Estimates from a network trained on simulations for possibly hypothetical materials.

Q: What does ML-r2SCAN give for orthorhombic Ta₆LiO₁₅ [Pmc2₁, orthorhombic]?
A: The reflectivity at 633 nm is 12.2 %.

Task: estimate the ML-r2SCAN result for rhombohedral Pt₄Tm₃ [R3̄, rhombohedral].
Answer: reflectivity at 633 nm 56.8 %

Q: What does ML-r2SCAN give for tetragonal Ni₂Zr₃ [I4/mcm, tetragonal]?
A: The reflectivity at 633 nm is 62.9 %.

Q: What does ML-r2SCAN give for cubic ReFeTiGe [F4̄3m, cubic]?
A: The reflectivity at 633 nm is 54.3 %.

Task: estimate the ML-r2SCAN result for tetragonal Mg₂YbSi₂ [I4/mmm, tetragonal].
Answer: reflectivity at 633 nm 48.4 %

Task: estimate the ML-r2SCAN result for Ca3Ti2Sn3 [Cmcm].
Answer: reflectivity at 633 nm 48.2 %

Task: estimate the ML-r2SCAN result for rhombohedral ZnAuPd₂Sc₄ [R3̄m, rhombohedral].
Answer: reflectivity at 633 nm 50.6 %

Q: What does ML-r2SCAN give for hexagonal Sr₁₀AlCuSi₆Au₁₂ [P6̄2m, hexagonal]?
A: The reflectivity at 633 nm is 50.6 %.

Task: estimate the ML-r2SCAN result for tetragonal Zn₅CuRh₄ [P4/m, tetragonal].
Answer: reflectivity at 633 nm 56.8 %

Q: What does ML-r2SCAN give for monoclinic Zn₅Ir₂La₄ [P2/m, monoclinic]?
A: The reflectivity at 633 nm is 59.7 %.

Task: estimate the ML-r2SCAN result for LaNiCuGa2 [P4/nmm].
Answer: reflectivity at 633 nm 59.1 %

Q: What does ML-r2SCAN give for tetragonal CoMoTi₂ [P4/mmm, tetragonal]?
A: The reflectivity at 633 nm is 58.2 %.